Machine-learning estimates, not calculations

ML-r2SCAN gives substitutional Ge on the Rh sublattice diffusing with a Rh vacancy in fcc Rh a migration barrier of 1.54 eV.

ML-predicted HSE06 gives As on O's site next to Ga on Si's site in α-quartz SiO2 a binding energy with pair and constituents neutral of 3.47 eV.

ML-r2SCAN predicts that vacancy-assisted O on N sites (with V_N) [0] in wurtzite AlN has a migration barrier of 4.9 eV.

ML-predicted HSE06 predicts that Si substituting for Al and one Na atom in an interstitial position on neighbouring sites in θ-Al2O3 (remark: shallow levels aren't counted) has a +2/0 charge-state transition energy above the VBM of 5.27 eV.

ML-estimated HSE06 gives N on the O sublattice next to the P-on-O substitution in monoclinic HfO2 a neutral-state association energy of 2.38 eV.

estimated HSE06 gives the Be_i defect paired with one B atom in place of a host Al atom at nearest-neighbour distance in zinc-blende AlAs [F-43m] a binding energy at E_F = mid-gap of 0.39 eV.

estimated HSE06 gives a nearest-neighbor pair of a La_Ge substitution and In at a Ge site in diamond-cubic Ge [Fd-3m] an equilibrium binding energy at the conduction band's bottom of -0.29 eV.

surrogate HSE06 predicts that the Ta_Hf-Cu_i complex in HfZrO4 [Pc] (an ordered alloy) has a binding energy of the pair in charge state +1 of 0.36 eV.

surrogate HSE06 gives a complex of substitutional As on the Si site and the Cl_i defect at nearest-neighbour separation in 4H-SiC a binding energy (positive if they attract) (As_Si(+1) + Cl_i(+1) → As_Si–Cl_i(+2)) of -0.48 eV.

ML-predicted HSE06 gives Zn on the Cu sublattice immediately neighbouring interstitial K in cuprite Cu2O (remark: shallow levels aren't counted) a +1/0 level relative to the VBM of 1.37 eV.

surrogate HSE06 predicts that a copper interstitial beside oxygen at a phosphorus site in zinc-blende InP (remark: shallow levels aren't counted) has a ε(+2/+1) referenced to the valence band edge of 0.78 eV.

surrogate HSE06 predicts that P occupying one O site and the Nb-on-Sr substitution side by side in tetragonal SrTiO3 has a pair binding energy for a Fermi level at the host's own trapped hole's level of -1.42 eV.

ML-estimated HSE06 gives substitutional nickel on the beryllium sublattice next to a hydrogen interstitial in wurtzite BeO [P63mc] (remark: shallow levels aren't counted) a ε(+1/0) referenced to the valence band edge of 4.49 eV.

ML-estimated HSE06 gives interstitial O next to substitutional La on the Ga site in beta-Ga2O3 [C2/m] an energy gain upon La_Ga(0) + O_i(-2) → La_Ga–O_i(-2) of 0.96 eV.

surrogate HSE06 gives F replacing an O atom next to a Na_i interstitial in monoclinic ZrO2 (remark: shallow levels aren't counted) a +2/0 charge-state transition energy above the VBM of 4.81 eV.

ML-predicted HSE06 gives Br on the S sublattice and B at a site normally held by Zn on neighbouring sites in zinc-blende ZnS a binding energy (Fermi level at the conduction band's bottom) of 0.83 eV.

estimated HSE06 gives Pd at a site normally held by C and P on the C sublattice side by side in cubic diamond (C) (remark: shallow levels aren't counted) a ε(+2/+1) measured down from the conduction band edge of 5.29 eV.

ML-predicted HSE06 predicts that a Ga atom occupying an In site next to Nb substituting for In in bixbyite In2O3 has a binding energy in the neutral charge state of 0.12 eV.

ML-estimated HSE06 gives substitutional Na on the Mg site directly beside Be at a site normally held by Mg in MgO [Fm-3m] a neutral binding energy of 0.96 eV.

ML-r2SCAN gives S_int in the +2 charge state in CaF2 [Fm-3m] (fluorite-type) a diffusion barrier of 1.2 eV.

ML-estimated r2SCAN gives Mn(i) in charge state +1 in bixbyite Y2O3 a migration barrier of 0.77 eV.

surrogate r2SCAN gives As on interstitial sites carrying total charge +1 in hafnon, HfSiO4 a migration barrier of 0.73 eV.

ML-predicted HSE06 gives the nearest-neighbour configuration of the In_Ga substitutional defect and an interstitial O atom in wurtzite GaN a charge-neutral pair binding energy of -0.09 eV.

estimated hybrid DFT (HSE06) predicts that a defect pair of boron on a lattice site and a vanadium interstitial in Si (silicon) has a binding energy (positive if they attract) (Fermi level at mid-gap) of 0.82 eV.